All values below are estimates from a machine-learned model of what the named method would give, not calculations or measurements. Some random noise has been added.

The estimated HSE prediction for the pair binding energy for neutral pair from neutral constituents (positive if bound) of Sr on Ga's site next to interstitial Ni in β-Ga2O3 (C2/m) is 3.5 eV.
Within the estimated r²SCAN approximation, the relaxed work of separation for Ta(110)/CaF2(111) (fluorite structure) with F at 0.62 monolayer coverage between film and substrate (remark: not checked against measurements) takes the value about 0.5 J m⁻².
Method: estimated r²SCAN; property: bulk-to-interface segregation energy; structure: the amorphous Al2Mg2O5/Si(001) interface with the Zr_i defect (remark: an idealized interface; a learned potential made the glass); value: -0.34 eV.
The cluster binding energy (isolated neutral vacancy and dopants minus the neutral cluster) for a vacancy with three Ga on neighbouring lattice sites in diamond cubic silicon (Fd-3m), according to estimated HSE, is 4.3 eV.
In estimated r²SCAN, the segregation energy (minimum dopant energy over interface sites minus its energy within the semiconductor) associated with one B atom in place of a host Si atom at the amorphous ZrN0.19O1.71/SiGe3(001) interface (remark: an idealized interface; a learned potential made the glass) is -0.29 eV.
Next is In(101) on C-ended W2C(110) (ζ-Fe2N structure) with 3.8 Mn atoms per square nanometre where the two meet (remark: not checked against measurements), where estimated r²SCAN puts the separation energy per unit area (after relaxation, impurity kept on the side that minimizes the energy) at 1.7 J m⁻².
[estimated r²SCAN] The segregation energy (dopant energy at the best interface site minus that inside the semiconductor) for interstitial Al at the junction of Pt2Ge and Si(111) (remark: an idealized interface) is -2.84 eV.
Next is the interface between Pd(111) and Mo2C(101) (ζ-Fe2N structure) containing Cr at an areal density of 4.7 nm^-2 (remark: this method has passed no lab check, and failed one on pairs that react), where estimated r2SCAN+rVV10 puts the relaxed interfacial work of separation at 4.15 J m⁻².
For the complex binding energy (neutral pair from neutral constituents, isolated defects minus complex) of the S–Cr complex (S_i–Cr_Si) in zinc-blende SiGe (an ordered alloy), estimated HSE yields about 1.42 eV.
Next is CoSi (FeSi type) on Si(110) with one vanadium atom in an interstitial position at the interface (remark: an idealized interface), where estimated r²SCAN puts the dopant segregation energy (best interface site relative to the semiconductor interior, negative if the interface is preferred) at -3.16 eV.
Note on the Fe–Cr complex (Feᵢ–Cr_Ge) in zinc-blende Si₀.₅Ge₀.₅ (ordered alloy): Eb (neutral pair from neutral constituents, positive means attraction) with estimated HSE is 1.9 eV.
Question: For one N atom in an interstitial position at the interface of Si(110) with an overlayer of ScNi2Ga (remark: an idealized interface), what is the best-site segregation energy in estimated r²SCAN? Answer: -2.4 eV.
Method: estimated r2SCAN+rVV10; property: relaxed separation energy per unit area; structure: the Mo(110)/LaOCl(001) (matlockite structure) stack with 9.5 C atoms per square nanometre between the layers (remark: this method failed a lab check: a work of adhesion's change between two substrates); value: 0.5 J m⁻².
The predicted dopant segregation energy (best interface site relative to the semiconductor interior, negative if the interface is preferred) for amorphous Hf0.6Mg0.4O1.6 on Si(001) with Mo at an interstitial site at the interface (remark: an idealized interface; a learned potential made the glass), using estimated r²SCAN, is about 0.0 eV.
